# Estimates from a network trained on simulations for possibly hypothetical materials (not calculations)

| compound | symmetry | system | functional | remark | result |
|---|---|---|---|---|---|
| trigonal V3BiSbRhO13 | P3 | T = 300 K | ML-r²SCAN | - | kL (no isotope scattering) 1.78 W/mK |
| triclinic KInSiSe2S | P-1 | - | ML-r2SCAN+rVV10 | - | bulk modulus 18.1 GPa |
| amorphous Zr47Nb24N12Hf17 | - | - | ML-r²SCAN | a learned potential made the glass | ΔE_form -0.26 eV atom⁻¹ |
| (0001) trigonal manganese beryllium phosphide MnBe2P2 surface | P-3m1 | - | ML-PBEsol | - | E_surf 0.67 J/m2 |